## La6Al7 [R-3m]
ML-r²SCAN results
electronic DOS at the Fermi energy: 0.651 per eV per atom

## NdNb10ZnH13 [P-6m2]
ML-r²SCAN results
electronic DOS at the Fermi energy: 0.333 per eV per atom

## TaMnFe2 [P4/mmm]
ML-r²SCAN results
electronic DOS at the Fermi energy: 0.537 per eV per atom

## Y2Ti3Mn10Al5 [P4/mmm]
ML-r²SCAN results
electronic DOS at the Fermi energy: 0.675 per eV per atom

## Zr4WC5 [I4/mmm]
ML-r²SCAN results
electronic DOS at the Fermi energy: 0.251 per eV per atom

## RhAg5 [C2/m]
ML-r²SCAN results
electronic DOS at the Fermi energy: 0.407 per eV per atom

## SrPd2InGe [P4/nmm]
ML-r²SCAN results
electronic DOS at the Fermi energy: 0.549 per eV per atom

## InCu3AgIr3Au4 [Cmmm]
ML-r²SCAN results
electronic DOS at the Fermi energy: 0.441 per eV per atom

## DyCoAl2 [P-1]
ML-r²SCAN results
electronic DOS at the Fermi energy: 0.591 per eV per atom

## Sm2PdGe3 [Pmm2]
ML-r²SCAN results
electronic DOS at the Fermi energy: 0.381 per eV per atom

## YGe2 [I41/amd]
ML-r²SCAN results
electronic DOS at the Fermi energy: 0.388 per eV per atom

## SrY5In6 [Immm]
ML-r²SCAN results
electronic DOS at the Fermi energy: 0.477 per eV per atom